Estimated by a model fitted to DFT

zincblende zinc sulphide (space group No. 216), W diffusing interstitially, +1 charge state / estimated hybrid DFT (HSE06) / migration barrier: 1.15 eV
orthorhombic disilicon dinitride oxide (space group No. 36), Zr diffusing interstitially, +4 charge state / ML-estimated DFT (r2SCAN) / migration barrier: 1.46 eV
GaN (gallium(III) nitride), vacancy-assisted diffusion of substitutional Ta on Ga sites, -3 charge state / ML-predicted hybrid DFT (HSE06) / migration barrier: 2.54 eV
CdTe (space group F-43m), Pd migration by the interstitial mechanism, zinc-blende, charge 0 / ML-predicted DFT (r2SCAN) / migration barrier: 0.44 eV
CaF2 (space group Fm-3m), S migration by the interstitial mechanism, fluorite-type, charge -2 / ML-DFT (r2SCAN) / migration barrier: 1.12 eV
α-quartz silicon dioxide (space group No. 154), Lu diffusing interstitially, +3 charge state / ML-predicted hybrid DFT (HSE06) / migration barrier: 0.71 eV
bixbyite scandia (space group No. 206), Ge diffusing interstitially, neutral / estimated DFT (r2SCAN) / migration barrier: 0.99 eV
WS2 (space group P63/mmc), Cr migration by the interstitial mechanism, bulk 2H, charge +3 / ML-DFT (r2SCAN) / migration barrier: 1.24 eV
4H-silicon carbide (space group No. 186), Mg diffusing interstitially, +2 charge state / ML-estimated DFT (r2SCAN) / migration barrier: 2.46 eV
ZnSe (space group F-43m), Lu migration by the vacancy mechanism, zinc-blende, on Zn's site, paired with a vacancy of Zn, charge -1 / estimated hybrid DFT (HSE06) / migration barrier: 1.62 eV
polar orthorhombic hafnia (space group No. 29), Si diffusing interstitially, +2 charge state / ML-predicted hybrid DFT (HSE06) / migration barrier: 1.85 eV
ZnTe (zinc telluride), Hf diffusing interstitially, +1 charge state / ML-DFT (r2SCAN) / migration barrier: 1.22 eV